Values estimated by a neural network for materials that may not exist:

* orthorhombic LaSb3O9 [Cmcm], point defect Zn_{Sb}: ML-r²SCAN with HSE06 band edges (remark: further charges may be stable) ε(0/-) − Ev 1.2 eV
* amorphous Co0.48Ni0.36B0.16: ML-r²SCAN (remark: a learned potential made the glass) density (d) 8.5 g/cm3
* oxammite ((NH4)2C2O4·H2O): ML-r²SCAN+rVV10 bulk modulus B 29 GPa
* Ta12O11 [I4/mmm]: ML-r²SCAN predicted Eg 0.0 eV
* wurtzite-structured ZnO(10−10)–Ga(010) interface: ML-r²SCAN+rVV10 (remark: this method failed a lab check) ideal work of separation 1.4 J/m2
* monoclinic Sr4ON2 [P2_1/c], (011) surface, from the bulk band edges: ML-HSE VBM depth below vacuum 2.5 eV
* monoclinic Li3TaO4 (trilithium tantalate) [C2/m], point defect N_{O}: an ML model of the study of a defect (r²SCAN+rVV10, against HSE06's band edges) (remark: further charges may be stable) E_form (mid-gap Fermi level, growth conditions favoring the defect) 1.3 eV
* rhombohedral USrCl6 [R-3]: ML-r²SCAN+U valence-band hole effective mass 25 m_e
* In0.125Al0.0625Ga0.8125As0.75Sb0.25–In0.5625Al0.25Ga0.1875P heterointerface, strained to Al0.0625Ga0.9375As (001): ML-HSE06 + SOC (remark: this method failed a lab check) CBM of the second layer relative to the first layer 0.3 eV
* PBr2 [Pbcn], (110) surface: ML-r²SCAN specific surface energy 0.0 J/m2
* cubic Li2S(111) with a cubic NaCl(100) overlayer: ML-r²SCAN+rVV10 (remark: this method failed a lab check) ideal work of separation 0.3 J/m2
* 1L-WS2/TiN(100): ML-r²SCAN+rVV10 unrelaxed W_sep 0.7 J/m2
* rhombohedral Be4MgCN2 [R-3m], (10-14) surface: ML-r²SCAN VBM depth below vacuum 3.4 eV
* rock salt-structured LiCl(001)–NiAl(110) interface: ML-r²SCAN+rVV10 with HSE06 band edges n-type barrier height 4.5 eV
* triclinic Cu8Li3 [P-1], (10-1) surface: ML-r²SCAN specific surface energy 1.2 J/m2
* triclinic In2Ba3As4 [P-1]: ML-r²SCAN+rVV10 electron effective mass 0.4 m_e
* amorphous silicon germanium lanthanum aluminum oxynitride (Ge/(Si+Ge+La+Al) = 0.26, La/(Si+Ge+La+Al) = 0.08, Al/(Si+Ge+La+Al) = 0.05, N/(N+O) = 0.17): ML-r²SCAN+rVV10 (remark: a learned potential made the glass) formation energy -2.4 eV/atom
* NbCo12 [Fm-3m]: ML-r²SCAN G 87 GPa
* cubic Mn (elemental manganese) [I-43m], dilute W impurity: ML-r²SCAN solution energy relative to the elemental solute 0.3 eV
* orthorhombic GeSe (germanium(II) selenide) [Pnma], point defect Va_{Se}: ML-r²SCAN+rVV10 with HSE06 band edges (remark: further charges may be stable) ε(0/-) − Ev 0.8 eV
* rhombohedral SrNa2GeS4 [R3c]: ML-r²SCAN predicted Eg 3.0 eV
* triclinic Mn2CdO2N2H6I2 [P-1]: ML-r²SCAN+rVV10 G 9 GPa
* triclinic GdSmH2NO [P1]: ML-r²SCAN+rVV10 (remark: 4f levels left out) predicted Eg 2.1 eV
* orthorhombic Zn2TeO3Br2 [Pccn], Br diffusion via vacancies, ion charge: -1, path: the easiest: ML-r²SCAN+rVV10 on a learned potential's paths activation energy for migration 0.7 eV